Learned estimates of DFT results for materials that may not exist (not calculations)

ML-r²SCAN predicts that Ca6GeO8 [Fm-3m] has a mean κ_lat at 300 K with no phonon–isotope scattering (r2SCAN phonon BTE) of 8.5 W m-1 K-1. ML-r²SCAN+rVV10 with HSE06 band edges predicts that P3221 SiO2(10-10) on P-3m1 Ag2BaS2(10-11), fit 2 has a valence band discontinuity ΔE_v (positive if higher in the film) of -3.11 eV. ML-r²SCAN predicts that Sn and Ba on each other's sites in Ba2SnGe [P21/m] (charge: 0) has a formation energy of a close antisite pair of 3.38 eV. ML-r²SCAN gives Na3BiCl2F12 [C2/m] a total (electronic + ionic) dielectric constant of 6.7.